Machine-learning estimates, not calculations

3C-SiC (space group F-43m), Ga on C's site next to interstitial H by ML-predicted HSE06 => complex binding energy with E_F at the valence band's top 0.26 eV
diamond cubic Si (space group Fd-3m), Se on Si's site next to interstitial vanadium (V, which isn't a vacancy) by estimated DFT-HSE06 => complex binding energy (neutral defects, > 0 is attractive) 1.23 eV
monoclinic HfO2, 1NN complex of the Ba-on-Hf substitution with an extra C atom between lattice sites by ML-HSE06 => fixed-charge binding energy for Ba_Hf(-2) + C_i(+1) → Ba_Hf–C_i(-1) 1.31 eV